an ML model of a learned potential gives amorphous 53.5SiO2–16.3Ta2O5–30.2ZnO (mol%) a ρ_mass of 4.20 g/cm³. an ML model of a learned potential gives a-Te21Ge17Al12S50 a ρ_mass of 3.43 g/cm³. an ML model of a learned potential gives amorphous 62Al2O3–30Ga2O3–8Ta2O5 (mol%) a ρ_mass of 3.93 g/cm³. an ML model of a learned potential gives a-Se23Si21Ga13S43 a ρ_mass of 2.67 g/cm³.